Surrogate-model predictions

Task: estimate the ML-DFT-HSE06 result for Be at the Hf position neighboring Sr at the Hf position (Be_{Hf}–Sr_{Hf}) in monoclinic HfO2 (P2_1/c).
Answer: E_b for Fermi level in the middle of the gap (positive if bound) -0.15 eV

Q: What does ML-DFT-HSE06 give for Hf on Ti's site next to Zn on Ti's site in rutile TiO2 (P42/mnm)?
A: The E_b for neutral defects (positive if bound) is 0.07 eV.

Task: estimate the ML-DFT-HSE06 result for Cd at the In position neighboring Ga at the In position (Cd_{In}–Ga_{In}) in bixbyite In2O3 (Ia-3) (remark: shallow levels aren't counted).
Answer: (1+/0) CTL above the VBM 0.45 eV

Q: What does estimated DFT-HSE06 give for Ca at the Si position neighboring Na at the Si position (Ca_{Si}–Na_{Si}) in low quartz (SiO2)?
A: The E_b for (Ca_{Si}-Na_{Si}) (q = -1) formed from Ca_{Si} (q = 0) + Na_{Si} (q = -1) (positive if bound) is 3.74 eV.

Q: What does ML-predicted DFT-HSE06 give for As at the Zr position neighboring an O interstitial (As_{Zr}–O_{i}) in ordered Hf0.5Zr0.5O2 (Pc) (an ordered alloy) (remark: shallow levels aren't counted)?
A: The (1+/1-) CTL above the VBM is 2.07 eV.

Task: estimate the ML-predicted DFT-HSE06 result for Re on Al's site next to Sb on Al's site in wurtzite AlN (P63mc) (remark: shallow levels aren't counted).
Answer: (3+/2+) CTL above the VBM 2.21 eV

Q: What does ML-estimated DFT-HSE06 give for Be at the Sc position neighboring a Cr interstitial defect (Be_{Sc}–Cr_{i}) in C-type Sc2O3?
A: The E_b for (Be_{Sc}-Cr_{i}) (q = +2) formed from Be_{Sc} (q = -1) + Cr_{i} (q = +3) (positive if bound) is 2.3 eV.

Q: What does ML-predicted DFT-HSE06 give for O at the N position neighboring a vanadium interstitial defect in alpha-GaN?
A: The E_b for (O_{N}-vanadium_{i}) (q = 0) formed from O_{N} (q = +1) + vanadium_{i} (q = 0) + e⁻ (positive if bound) is 0.47 eV.

Task: estimate the estimated DFT-HSE06 result for Sc at the Si position neighboring an O interstitial defect (Sc_{Si}–O_{i}) in β-Si3N4 (P6_3/m).
Answer: E_b for (Sc_{Si}-O_{i}) (q = +1) formed from Sc_{Si} (q = 0) + O_{i} (q = +1) (positive if bound) 1.3 eV

Q: What does ML-estimated DFT-HSE06 give for Si on As's site next to interstitial N in zinc-blende GaAs (F-43m)?
A: The E_b for Fermi level at the valence band maximum (positive if bound) is 1.05 eV.

Q: What does estimated DFT-HSE06 give for interstitial vanadium diffusion in zinc-blende BAs (neutral)?
A: The migration barrier is 2.54 eV.

Task: estimate the ML-estimated DFT-HSE06 result for As at a substitutional site neighboring a Cr interstitial defect (As_{Si}–Cr_{i}) in diamond cubic Si (remark: shallow levels aren't counted).
Answer: (2+/1+) CTL above the VBM 0.61 eV